Machine-learning estimates, not calculations

When Ni(111) on CaO(001) (rock salt structure) is calculated with ML-predicted r2SCAN+rVV10 (remark: this method failed a lab check: a work of adhesion's change between two substrates), the work of separation is 1.1 J m-2. We ran ML-predicted r2SCAN+rVV10 on the yellow TlI(010)/hexagonal Na$_{3}$As(10$\bar{1}$0) interface and found that its work of separation is 0.4 J m-2. We ran ML-predicted r2SCAN+rVV10 on F-43m AlSb(110) on P3121 B2O3(01-11) and found that its work of separation is 0.2 J m-2. When the D019 Ti$_{3}$Al(0001)/cubic PdCu$_{3}$(110) interface is calculated with ML-predicted r2SCAN+rVV10, the work of separation is 4.2 J m-2. When the tetragonal ZrAl$_{3}$(001)/orthorhombic CoB(210) interface is calculated with ML-predicted r2SCAN+rVV10, the work of separation is 3.9 J m-2. When the orthorhombic Zr$_{3}$AlN(010)/cubic LaRh$_{2}$(110) interface is calculated with ML-predicted r2SCAN+rVV10, the work of separation is 4.1 J m-2. We ran ML-predicted r2SCAN+rVV10 on the cubic LaPd$_{3}$(111)/cubic NdB$_{6}$(111) interface and found that its work of separation is 2.7 J m-2. When the hexagonal Re(0001)/hexagonal Pd$_{2}$Ge(11$\bar{2}$1) interface is calculated with ML-predicted r2SCAN+rVV10, the work of separation is 3.9 J m-2. When the tetragonal TiAlN$_{2}$(001) [rock salt (100)]/rhombohedral RbSmS$_{2}$(0001) interface is calculated with ML-predicted r2SCAN+rVV10 (remark: this method failed a lab check: work of separation), the work of separation is 0.2 J m-2. We ran ML-predicted r2SCAN+rVV10 on the Cs2P3(001) [Fmmm]/Tl2PtCl6(100) [Fm-3m] interface and found that its work of separation is 0.9 J m-2. We ran ML-predicted r2SCAN+rVV10 on P4/mbm Hf3Ge2(110) on Fm-3m DyH2(110) and found that its work of separation is 2.5 J m-2. We ran ML-predicted r2SCAN+rVV10 on NiAl(110) on Mo2C(101) (ζ-Fe2N structure) (remark: this method has passed no lab check, and failed one on pairs that react) and found that its work of separation is 3.2 J m-2. We ran ML-predicted r2SCAN+rVV10 on the cubic GaSb(111)B/trigonal Ag$_{2}$BaS$_{2}$(0001) interface and found that its work of separation is 1 J m-2. We ran ML-predicted r2SCAN+rVV10 on the cubic Cu$_{3}$TaSe$_{4}$(110)/rhombohedral SrCN$_{2}$(01$\bar{1}$2) interface and found that its work of separation is 0.7 J m-2. We ran ML-predicted r2SCAN+rVV10 on the NdPt2(111) [Fd-3m]/BaNiO3(10-10) [P6_3/mmc] interface (remark: this method failed a lab check: work of separation) and found that its work of separation is 3.4 J m-2. When a Sr(001) coating on Y$_{2}$Si$_{2}$O$_{7}$(111) is calculated with ML-predicted r2SCAN+rVV10 (remark: this method failed a lab check: a work of adhesion's change between two substrates), the work of separation is 0.9 J m-2.